Approximate values: calculated results with some random noise added.

Approximate HSE06 with spin–orbit coupling predicts the segregation energy relative to the bulk for the Si/amorphous Zr0.50Si0.50 interface (sample 2) with B in place of Si at site 2 of layer 2 (neighboring atoms: 1 Zr and 4 Si) to be -1.14 eV.
The approximate HSE06 (VASP, unrelaxed) result for the segregation energy relative to the bulk of In for Si in plane 3 (site 1, with 2 Ge and 2 Si as neighbours) at a contact of amorphous Ti0.62(Si,Ge)0.38 on Si0.5Ge0.5, sample 1 is about -0.4 eV.
Density functional theory with approximate HSE06 puts the (-3/-5) CTL below the CBM for Sr on Hf's site next to Ta on Hf's site in HfZrO4 (Pc, an ordered alloy) (remark: some electrons of Sr_Hf–Ta_Hf(-5) may be the host's own; Sr_Hf–Ta_Hf(-5) may not be converged) at about -0.1 eV.
The (0/-1) CTL above the VBM that approximate HSE06 assigns to a B_{C}-B_{C} pair in cubic diamond (carbon) is 0.91 eV.
Evaluating the binding energy for neutral defects (positive = bound) for a Te_{As}-v_{As} pair in CuAu-I ordered In0.5Ga0.5As (No. 115, an ordered alloy) with approximate HSE06 gives -0.16 eV.
Property: unrelaxed work of separation W_sep; system: Ta(110)/ML WSSe (S side down); approximate r2SCAN+rVV10 value: about 1.71 J/m^2.
Estimated binding energy for neutral defects (positive = bound) for Be on Ga's site next to Li on Ga's site in β-Ga2O3 (C2/m) (approximate HSE06): about 0.11 eV.
The approximate HSE06 with spin–orbit coupling functional places the conduction-band edge of InP above that of GaAs0.5Sb0.5 for the GaAs0.5Sb0.5/InP heterojunction, pseudomorphic on InP(001) at -0.10 eV.
If you need the binding energy for neutral defects (positive = bound) for a C_{Si}-v_{Si} pair in 4H-silicon carbide (No. 186) (remark: C_Si–v_Si can rearrange into a lower defect; v_Si can rearrange into a lower defect), approximate HSE06 gives 0.73 eV.
Density functional theory with approximate HSE06 puts the migration barrier in the (0 0 1) plane for interstitial germanium (Ge_{i}) diffusion in hexagonal boron nitride (No. 194, q=+2) at 0.5 eV.
What does approximate HSE06 give for the binding energy for Fermi level at the conduction band minimum (positive = bound) of a vacancy of Al next to interstitial H in α-Al2O3 (R-3c) (remark: the host may rearrange around v_Al–H_i(-4); v_Al–H_i(-4) may not be converged; v_Al can rearrange into a lower defect)? about -0.52 eV.
Based on approximate HSE06, the binding energy for neutral defects (positive = bound) for an Al_{Si}-Na_{i} pair in quartz (silica) (No. 154) is estimated at about 7.3 eV.
The short answer is that the approximate HSE06 metastable (0/-1) CTL below the CBM for P vacancy in zinc-blende GaP (F-43m) (remark: v_P can rearrange into a lower defect) is 1.83 eV.
